Estimates, from a fitted model

Columns: ML-estimated thermal conductivity k [W/m·K]; ML-estimated characteristic Debye temperature [K]; ML-estimated formation energy [eV/atom]; ML-estimated modulus of compression [GPa]; ML-estimated linear thermal expansion coefficient [10⁻⁶/K]
Gd3Er5O12 (Ia-3d): 4.70, 390, -3.87, 140, 8
Al<sub>2</sub>GeO<sub>5</sub>: 8.5, 720, -2.93, 160, 7.3
MgZn<sub>2</sub>As<sub>2</sub>: 2.41, 300, -0.46, 62, 17
Ba<sub>0.03</sub>K<sub>0.97</sub> (R-3m, rhombohedral): 70, 89, -0.03, 3.4, 62
LaCuMo<sub>0.8</sub>W<sub>0.2</sub>O: 3.67, 260, -1.27, 110, 10
CrAs<sub>2</sub>: 6.4, 430, -0.22, 120, 12
FeSb<sub>3</sub>O<sub>6</sub>: 2.46, 270, -1.47, 48, 10
Cd<sub>2</sub>Pb<sub>3</sub>O<sub>5</sub>: 1.83, 200, -1.15, 52, 14
GaFe3O6: 8.3, 580, -1.82, 210, 10
FeSi<sub>2</sub>HO<sub>6</sub>: 5.8, 560, -2.44, 76, 7.8
CdSbS (Pbca, orthorhombic): 1.59, 190, -0.37, 39, 10
Sn<sub>0.54</sub>Ga<sub>0.46</sub>: 18.3, 230, -0.04, 52, 15
In<sub>2</sub>Au<sub>1.75</sub>Te<sub>0.15</sub>Se<sub>1.04</sub>: 11.9, 150, -0.27, 62, 19
Cd<sub>4</sub>GeS<sub>5.7</sub>Se<sub>0.3</sub>: 1.61, 220, -0.68, 46, 7.5
HfCoGe: 5.4, 350, -0.71, 170, 10
Na<sub>3</sub>Sr<sub>2</sub>Y<sub>4</sub>In<sub>3</sub>O<sub>14</sub>: 2.09, 420, -2.84, 110, 12